Learned estimates of DFT results for known or invented materials.

According to ML-r²SCAN, a neutral Mg vacancy in MgTaC2 [R-3m] (Mg-rich) has an energy of formation of 2.1 eV.

According to ML-r²SCAN+rVV10, C5H7ClNO4PZn [P21/c] has a formation energy per atom of -0.8 eV/atom.

At the ML-r²SCAN+rVV10 with HSE06 band edges level, a SiSe2(100) [Ibam]/Al2O3(01-12) [R-3c] junction, coincidence cell 2 shows a ΔEv (SiSe2 relative to Al2O3) of 1.6 eV.

According to ML-r²SCAN, a (102)-oriented monoclinic Co2Zn3Sb4 surface [#4] has a work function of 4.5 eV.